{"formula": "VCoSi/CdSe(0001)", "xc": "ML-r²SCAN with HSE06 band edges", "remark": "this method failed a lab check", "barrier height Φ_Bn [eV]": -0.41}
{"formula": "Zr3Cu4Si2/F-terminated diamond(001)", "xc": "ML-r²SCAN with HSE06 band edges", "remark": "this method failed a lab check", "barrier height Φ_Bn [eV]": 0.51}